1. hafnium titanium oxide HfTi3O8 (I-42d), (110)-oriented surface: ML-r2SCAN+rVV10 ionization potential 7.5 eV
2. K3AsO4(001) slab (Pnma): ML-r2SCAN+U ionization potential 4.6 eV
3. TaOSH(100) slab (C2/m): ML-r2SCAN+rVV10 ionization potential 5.6 eV
4. lithium lutetium nitride Li3LuN2 (Ia-3), (111)-oriented surface: ML-r²SCAN ionization potential 2.6 eV
5. gallium telluride Ga2Te5 (I4/m), (310)-oriented surface: ML-r2SCAN+D4 ionization potential 5.5 eV
6. Pb2Bi2S2Se3(11-21) slab (P-3m1): ML-r2SCAN+rVV10 ionization potential 5.0 eV
7. yttrium scandium oxide YScO3 (P6_3/mmc), (10-10)-oriented surface: ML-r²SCAN ionization potential 5.7 eV
8. AlSiP3(001) slab (Pnma): ML-r²SCAN ionization potential 5.3 eV
9. RbCs2LiB2Si2(001) slab (Pnma): ML-r²SCAN ionization potential 1.9 eV
10. Si2CO2 (C2), (30-1) surface: ML-r²SCAN ionization potential 6.0 eV
11. yttrium niobium oxide Y3NbO7 (I2_13), (100)-oriented surface: ML-r²SCAN ionization potential 5.4 eV
12. AgSb2O4(10-1) slab (P-1): ML-r2SCAN+rVV10 ionization potential 5.1 eV
13. sodium gold gallium oxide NaAuGa2O4 (P-3m1), (01-12)-oriented surface: ML-r²SCAN ionization potential 4.4 eV
14. sodium lithium niobium oxide NaLi6NbO6 (R-3m), (10-11)-oriented surface: ML-r²SCAN ionization potential 4.3 eV
15. Li3FeO7 (P21), (011) surface: ML-r2SCAN+U ionization potential 5.7 eV
16. CaLuGaO4 (Pnma), (111) surface: ML-r²SCAN ionization potential 5.4 eV
17. Zn3O2S (Cmc21), (130) surface: ML-r2SCAN+rVV10 ionization potential 6.3 eV
18. yttrium bismuth oxide Y2Bi4O9 (C2), (20-3)-oriented surface: ML-r2SCAN+rVV10 ionization potential 4.7 eV
19. RbNaOsO4 (I-4), (100) surface: ML-r2SCAN+rVV10 ionization potential 4.5 eV
20. strontium lanthanum telluride Sr2La2Te5 (P-3m1), (0001)-oriented surface: ML-r2SCAN+rVV10 ionization potential 6.4 eV
21. magnesium zinc sulfide Mg3ZnS4 (P-43m), (100)-oriented surface: ML-r²SCAN ionization potential 6.2 eV
22. CaGdZrTaO7(100) slab (Imma): ML-r²SCAN ionization potential 5.5 eV
23. magnesium vanadium tungsten oxide Mg2VWO6 (P2_1/c), (21-1)-oriented surface: ML-r2SCAN+U+rVV10 ionization potential 4.6 eV
24. HfMo2O8 (Pmn21), (001) surface: ML-r2SCAN+rVV10 ionization potential 9.0 eV
25. KGa3SnP4 (P3m1), (11-20) surface: ML-r2SCAN+rVV10 ionization potential 4.3 eV
26. CsNiAsO4(0001) slab (R-3): ML-r2SCAN+U ionization potential 4.0 eV
27. CsCdAuS2 (Cmme), (100) surface: ML-r2SCAN+rVV10 ionization potential 4.4 eV
28. thorium tantalum niobium nitride Th2TaNbN6 (P2_1/c), (010)-oriented surface: ML-r²SCAN ionization potential 5.0 eV
29. Y3Al5GeO14 (P321), (10-10) surface: ML-r²SCAN ionization potential 6.7 eV
30. GaSi2Sb3S10(010) slab (Cc): ML-r2SCAN+rVV10 ionization potential 6.1 eV
31. platinum tin sulfide PtSnS (P2_13), (100)-oriented surface: ML-r2SCAN+rVV10 ionization potential 5.2 eV
32. lithium magnesium niobium oxide Li3MgNbO5 (P-1), (2-11)-oriented surface: ML-PBEsol ionization potential 5.9 eV